Properties predicted by machine learning for real and hypothetical materials

According to ML-DD-r2SCANH with spin-orbit coupling, Mn2HfY2S7 (C2) has a DD-r2SCANH minimum direct gap minus fundamental gap of 0.082 eV.